A fitted model's guesses for real and hypothetical materials (not simulated directly)

- Cs4(HSeS4)2(H3PS4)(SeS4) (space group C2/c): ML-r2SCAN formation energy from the elements -0.50 eV/atom
- Sr2Sc3As3 (space group Immm): ML-r2SCAN formation energy from the elements -1.16 eV/atom
- Cs2Ni2Pb2Cd3Ge4Se16 (space group I-42d): ML-HSE06 formation energy from the elements -0.62 eV/atom
- NaSnGeTe (space group R-3m): ML-r2SCAN+rVV10 formation energy from the elements -0.38 eV/atom